- SnCrS2 in C2/m, no. 12: ML-HSE06 predicted Eg 0.0 eV
- TlKF2 in P-3m1, no. 164: ML-HSE06 predicted Eg 4.2 eV
- Au4In3Zn6Ti6La4 in P4/mmm, no. 123: ML-HSE06 predicted Eg 0.0 eV
- C8H11N5O3 in P-1, no. 2: ML-HSE06 predicted Eg 4.0 eV
- CrLaN3 in C2/c, no. 15: ML-HSE06 predicted Eg 2.4 eV
- VCoO4 in Imm2, no. 44: ML-GW (G0W0 from r2SCAN) predicted Eg 1.4 eV
- AlRuSbS2 in P-1: ML-HSE06 predicted Eg 1.5 eV
- Zn2CdCs2O4 in C2/m, no. 12: ML-HSE06 predicted Eg 2.8 eV
- SnBi2F8 in C2/m, no. 12: ML-HSE06 predicted Eg 4.9 eV
- PaAc2Cs2S6 in C2/m, no. 12: ML-G0W0 with spin-orbit coupling predicted Eg 2.2 eV
- ordered CdW0.5Mo0.5O4 in I-4, no. 82: ML-HSE06 predicted Eg 4.2 eV
- Ca2H3Br in P-3m1, no. 164: ML-HSE06 predicted Eg 2.4 eV
- NpY2Tl3Te6 in C2/m, no. 12: ML-HSE06 predicted Eg 1.3 eV
- Al5Bi3O12 in Cmcm, no. 63: ML-GW (G0W0 from r2SCAN) predicted Eg 4.7 eV
- C18H28F6O6Zn in P-1: ML-HSE06 predicted Eg 5.6 eV
- ordered Mg3Cu2Te1.25Se2.5S1.25 in Cmmm, no. 65: ML-HSE06+D3 predicted Eg 0.0 eV
- SrCaNI in R-3m, no. 166: ML-HSE06 predicted Eg 3.0 eV
- V3Hf2AgO12 in I4_1/amd, no. 141: ML-HSE06 predicted Eg 3.4 eV
- InZn4La2P3 in P-4m2, no. 115: ML-HSE06 predicted Eg 0.0 eV
- KAuNpS3 in Cmcm: ML-HSE06 predicted Eg 1.9 eV
- AlZn2LiS4 in I-42m, no. 121: ML-G0W0 with spin-orbit coupling predicted Eg 4.7 eV
- SbC2N2F5 in Cmcm, no. 63: ML-HSE06 predicted Eg 6.3 eV
- Sr6Bi2PF in Fm-3m: ML-HSE06 predicted Eg 0.0 eV
- Mo3ZrRb2O12 in C2/c, no. 15: an ML model of an optimally tuned hybrid with spin-orbit coupling predicted Eg 6.0 eV
- HfBe4N4 in P2/c, no. 13: ML-HSE06 predicted Eg 3.0 eV
- CuSiCoSe in R3m, no. 160: ML-HSE06+D3 predicted Eg 0.0 eV
- C12H16INO2S in P2_1, no. 4: ML-HSE06 predicted Eg 4.6 eV
- Cs3NaP in Imma: ML-HSE06 predicted Eg 0.0 eV
- Y3Cu3As4 in I-43d: ML-HSE06 predicted Eg 1.0 eV
- V2KRb2NaO7 in C2/m, no. 12: ML-HSE06 predicted Eg 5.2 eV
- Be6SiC4 in R3m: ML-HSE06 predicted Eg 1.4 eV
- ordered Na0.6Li0.4I0.6Br0.4 in I4/mmm, no. 139: ML-HSE06 predicted Eg 4.9 eV